zirconium in Cmce, No. 64, (100) facet by an ML model of the study of adsorption in HSE06+D4 (starting from r²SCAN's structures) -> adsorption energy ΔE_O calculated with HSE06+D4 -3.45 eV
H2N2Ta in R-3m, No. 166, (01-12) facet by ML-r²SCAN -> DFT-r2SCAN adsorption energy of atomic hydrogen -0.38 eV